Machine-learning estimates for materials that may not exist (not simulated directly).

ML-r2SCAN run on Na₂SrBe₂F₈ (space group #166) finished: vibrational free energy (298 K) = 27 meV/atom
ML-r2SCAN run on Pb₂Sn₂O₇ (space group #227) finished: vibrational free energy (298 K) = 17 meV/atom
ML-r2SCAN+rVV10 run on TiZr₂S₆ (space group #12) finished: vibrational free energy (298 K) = 0 meV/atom
ML-r2SCAN run on KHPO₃ (space group #14) finished: vibrational free energy (298 K) = 83 meV/atom
ML-r2SCAN+rVV10 run on Cu2CaSnTe2Se2 (space group Fmm2) finished: vibrational free energy (298 K) = -50 meV/atom
ML-r2SCAN run on Zn₅Si₄ (space group #62) finished: vibrational free energy (298 K) = -11 meV/atom
ML-r2SCAN run on KZn₄As₃ (space group #76) finished: vibrational free energy (298 K) = -44 meV/atom
ML-r2SCAN+rVV10 run on Sr₂CaSe₃ (space group #164) finished: vibrational free energy (298 K) = -38 meV/atom
ML-r2SCAN+rVV10 run on Tl₃NbTe₂Se₂ (space group #35) finished: vibrational free energy (298 K) = -83 meV/atom
ML-r2SCAN run on BaAlSnH (space group #156) finished: vibrational free energy (298 K) = 16 meV/atom
ML-r2SCAN+U run on SrCrTeO₆ (space group #5) finished: vibrational free energy (298 K) = 44 meV/atom
ML-r2SCAN run on TiCuSi₂ (space group #129) finished: vibrational free energy (298 K) = 16 meV/atom
ML-r2SCAN run on Ca₂W₂O₅Br₂ (space group #81) finished: vibrational free energy (298 K) = 14 meV/atom
ML-r2SCAN+rVV10 run on Cu₂MgP₂S₆ (space group #15) finished: vibrational free energy (298 K) = 8 meV/atom
ML-r2SCAN+rVV10 run on TaBiS4 (space group C2/m) finished: vibrational free energy (298 K) = -16 meV/atom
ML-r2SCAN run on YZr₃O (space group #221) finished: vibrational free energy (298 K) = -15 meV/atom
ML-r2SCAN+rVV10 run on LaZnSiSb (space group P4/nmm) finished: vibrational free energy (298 K) = -36 meV/atom
ML-r2SCAN+rVV10 run on LiInTe₂ (space group #115) finished: vibrational free energy (298 K) = -43 meV/atom
ML-r2SCAN run on Hf₅GaPt₃ (space group #193) finished: vibrational free energy (298 K) = -53 meV/atom
ML-r2SCAN+U run on MgMn3O7 (space group R-3) finished: vibrational free energy (298 K) = 65 meV/atom
ML-r2SCAN+rVV10 run on Ba3In2Te3Se5 (space group C2) finished: vibrational free energy (298 K) = -64 meV/atom
ML-r2SCAN run on LiAsO3 (space group P-1) finished: vibrational free energy (298 K) = 56 meV/atom
ML-r2SCAN+rVV10 run on TlGaO2 (space group I4/mcm) finished: vibrational free energy (298 K) = 0 meV/atom
ML-r2SCAN run on ScNiSn (space group F-43m) finished: vibrational free energy (298 K) = -21 meV/atom